Estimates from a network trained on simulations for materials that may not exist (not calculations).

* Mn6Bi3Pt2Se5 [#12]: ML-DFT-r2SCAN bulk resistivity at room temperature 109 μΩ·cm
* Ga3TlO [Cmcm]: ML-DFT-PBEsol bulk resistivity at room temperature 32.1 μΩ·cm
* TiVMo2 [#216]: ML-PBEsol + SOC bulk resistivity at room temperature 22.0 μΩ·cm
* Ho3Y8 [#166]: ML-DFT-r2SCAN bulk resistivity at room temperature 106 μΩ·cm
* Sr4LiMg7Ge8 [Immm]: ML-DFT-r2SCAN bulk resistivity at room temperature 65 μΩ·cm
* Nb2Cu [#62]: ML-DFT-r2SCAN bulk resistivity at room temperature 45.7 μΩ·cm
* TiTe [#62]: ML-PBEsol + SOC bulk resistivity at room temperature 115 μΩ·cm
* La5SbS4 [#139]: ML-DFT-r2SCAN bulk resistivity at room temperature 29.8 μΩ·cm
* Zr2Sn3Si [C2221]: ML-DFT-r2SCAN bulk resistivity at room temperature 18.7 μΩ·cm
* Sb2Pt3As [#129]: ML-DFT-r2SCAN bulk resistivity at room temperature 27.0 μΩ·cm
* Mg4C3 [#166]: ML-DFT-PBEsol bulk resistivity at room temperature 20.9 μΩ·cm
* ScOs [#221]: ML-DFT-r2SCAN bulk resistivity at room temperature 6.8 μΩ·cm
* Sc2Co [#119]: ML-DFT-r2SCAN bulk resistivity at room temperature 121 μΩ·cm
* Sc2CuSb4 [P-4m2]: ML-PBEsol + SOC bulk resistivity at room temperature 23.5 μΩ·cm
* Co3Fe2Au [#65]: ML-DFT-PBEsol bulk resistivity at room temperature 4.58 μΩ·cm
* NaPm6Cu2S7 [#12]: ML-DFT-r2SCAN bulk resistivity at room temperature 60 μΩ·cm
* NiPtBi4 [#10]: ML-DFT-r2SCAN bulk resistivity at room temperature 20.8 μΩ·cm
* Tm3AlGa5Ir5 [#65]: ML-DFT-r2SCAN bulk resistivity at room temperature 41.9 μΩ·cm
* Ni6Be4Zn3 [#107]: ML-DFT-PBEsol bulk resistivity at room temperature 7.2 μΩ·cm
* La2AlSi2 [#71]: ML-DFT-r2SCAN bulk resistivity at room temperature 48 μΩ·cm
* Y2VSb [#123]: ML-DFT-PBEsol bulk resistivity at room temperature 91 μΩ·cm
* La2Ni3 [#71]: ML-DFT-PBEsol bulk resistivity at room temperature 58 μΩ·cm
* Ba2ZrCuSi3O3 [#164]: ML-DFT-r2SCAN bulk resistivity at room temperature 41.9 μΩ·cm
* Tb2PtGa [#11]: ML-DFT-r2SCAN bulk resistivity at room temperature 69 μΩ·cm
* TaTi7GaN8 [#12]: ML-DFT-r2SCAN bulk resistivity at room temperature 56 μΩ·cm
* V12Ga3C8 [#193]: ML-DFT-r2SCAN bulk resistivity at room temperature 57 μΩ·cm
* Ca2Ga9Au [#187]: ML-DFT-r2SCAN bulk resistivity at room temperature 31.1 μΩ·cm
* NbAs [#187]: ML-DFT-r2SCAN bulk resistivity at room temperature 25.7 μΩ·cm
* Sc2VAuN [#123]: ML-DFT-r2SCAN bulk resistivity at room temperature 33.6 μΩ·cm
* Tm5Sn3O [R-3]: ML-DFT-PBEsol bulk resistivity at room temperature 86 μΩ·cm
* FeNi2Pt [Cmcm]: ML-DFT-r2SCAN bulk resistivity at room temperature 5.1 μΩ·cm
* Ge2Nb2Zn [#139]: ML-DFT-r2SCAN bulk resistivity at room temperature 37.4 μΩ·cm